Surrogate-model predictions for materials that may not exist (not first-principles results).

Q: What does ML-r2SCAN+rVV10 give for Ag(001) on BeAl2O4(100) (olivine structure) (remark: this method failed a lab check)?
A: The ideal work of separation is 1.2 J/m².

Task: estimate the ML-r2SCAN+rVV10 result for an Ag(111)/LiGaO2(100) stack (remark: this method failed a lab check).
Answer: ideal work of separation 1.3 J/m²

Q: What does ML-r2SCAN+rVV10 give for a Be(0001)/Sc2Si2O7(110) stack (remark: this method failed a lab check)?
A: The ideal work of separation is 0.7 J/m².

Q: What does ML-r2SCAN+rVV10 give for a NiAl(110)/YVO4(100) stack (remark: this method failed a lab check)?
A: The ideal work of separation is 0.7 J/m².

Q: What does ML-r2SCAN+rVV10 give for a Ga(010)/WB(110) stack (remark: this method failed a lab check)?
A: The ideal work of separation is 2.4 J/m².

Q: What does ML-r2SCAN+rVV10 give for a Bi(0001)/α-cristobalite-type SiO2(111) stack (remark: this method failed a lab check)?
A: The ideal work of separation is 0.3 J/m².

Q: What does ML-r2SCAN+rVV10 give for a Na(110)/Ti-terminated Ti2GaC(0001) stack (remark: this method failed a lab check)?
A: The ideal work of separation is 1.4 J/m².

Task: estimate the ML-r2SCAN+rVV10 result for an Ag(111)/NbN(110) stack (remark: this method failed a lab check).
Answer: ideal work of separation 2.1 J/m²

Q: What does ML-r2SCAN+rVV10 give for a Ni(111)/ReB2(11−20) stack (remark: this method failed a lab check)?
A: The ideal work of separation is 5.0 J/m².

Q: What does ML-r2SCAN+rVV10 give for a CoAl(110)/SrHfO3(001) stack (remark: this method failed a lab check)?
A: The ideal work of separation is 1.5 J/m².

Q: What does ML-r2SCAN+rVV10 give for a Na(110)/MoSi2(001) stack (remark: this method failed a lab check)?
A: The ideal work of separation is 1.4 J/m².

Task: estimate the ML-r2SCAN+rVV10 result for a Cd(0001)/VSi-terminated V3Si(001) stack (remark: this method failed a lab check).
Answer: ideal work of separation 2.2 J/m²

Task: estimate the ML-r2SCAN+rVV10 result for Cu(001) on YB-ended YB2(11−21) (aluminium diboride structure) (remark: this method failed a lab check).
Answer: ideal work of separation 3.0 J/m²

Q: What does ML-r2SCAN+rVV10 give for a Sn(100)/Sr-terminated SrHfO3(010) stack (remark: this method failed a lab check)?
A: The ideal work of separation is 0.7 J/m².

Q: What does ML-r2SCAN+rVV10 give for a Re(0001)/TiN(110) stack (remark: this method failed a lab check)?
A: The ideal work of separation is 4.0 J/m².

Q: What does ML-r2SCAN+rVV10 give for TiAl(101) on Sr-ended SrMoO3(001) (cubic perovskite structure) (remark: this method failed a lab check)?
A: The ideal work of separation is 1.4 J/m².

Task: estimate the ML-r2SCAN+rVV10 result for Ir(111) on Ni2B(101) (CuAl2 structure) (remark: this method failed a lab check).
Answer: ideal work of separation 4.7 J/m²

Task: estimate the ML-r2SCAN+rVV10 result for a V(110)/TeO2(101) stack (remark: this method failed a lab check).
Answer: ideal work of separation 4.9 J/m²

Q: What does ML-r2SCAN+rVV10 give for Re(0001) on Ti-ended TiB2(0001) (aluminium diboride structure) (remark: this method failed a lab check)?
A: The ideal work of separation is 5.7 J/m².

Q: What does ML-r2SCAN+rVV10 give for a Cu(001)/rutile-type TiO2(110) stack (remark: this method failed a lab check)?
A: The ideal work of separation is 1.4 J/m².

Q: What does ML-r2SCAN+rVV10 give for Ba(110) on NbN(001) (rock salt structure) (remark: this method failed a lab check)?
A: The ideal work of separation is 1.1 J/m².

Task: estimate the ML-r2SCAN+rVV10 result for a Na(110)/RuB2(210) stack (remark: this method failed a lab check).
Answer: ideal work of separation 1.7 J/m²

Q: What does ML-r2SCAN+rVV10 give for Ir(111) on NbC(001) (rock salt structure) (remark: this method failed a lab check)?
A: The ideal work of separation is 3.5 J/m².

Q: What does ML-r2SCAN+rVV10 give for Mo(110) on Ni2Si(210) (Co2Si structure) (remark: this method failed a lab check)?
A: The ideal work of separation is 4.6 J/m².